| formula | space group | case | method | remark | result |
|---|---|---|---|---|---|
| YIn3 on InGaAs2(110) | - | - | ML-r2SCAN with HSE06 band edges | this method failed a lab check | n-type Schottky barrier -0.19 eV |
| Pm-3m YZn(100) on P63/mmc WS2(0001) | - | - | ML-r2SCAN+rVV10 with HSE06 band edges | this method failed a lab check | n-type Schottky barrier 0.52 eV |
| Mg<sub>2</sub>ZrCdTe<sub>7</sub> | #40 | - | ML-HSE06 | - | predicted bandgap 0.94 eV |
| a-SiO<sub>2</sub>/(Ta,Tl)O<sub>x</sub>/a-HfO<sub>2</sub> (Ta:Tl = 50:50 in the interlayer) | - | - | ML-r2SCAN | a learned potential made the glass; this method failed a lab check; the HfO2 is largely crystalline | threshold voltage shift -0.667 V |
| Ba<sub>2</sub>ZnMoO<sub>6</sub> | #166 | neutral barium vacancy, Ba-rich limit | ML-r2SCAN | - | formation energy 9.20 eV |
| P9H14F6N2O4 | P21 | - | ML-r2SCAN+rVV10 | - | electron effective mass m* 6.2 m₀ |
| Li9ZrMo2Au12 | P-3m1 | - | ML-r2SCAN | - | shear modulus G 27.2 GPa |
| Pt<sub>2</sub>Si(331) slab | #225 | - | ML-r2SCAN | - | electron work function 5.12 eV |